{"formula": "a-Ta79Al12P9", "xc": "ML-r2SCAN", "remark": "a learned potential made the glass", "mass per unit volume [g cm⁻³]": 14.2}
{"formula": "Fe4Cu3W3O15 (iron copper tungsten oxide)", "sg": "No. 9", "xc": "ML-HSE06", "predicted band gap [eV]": 1.2}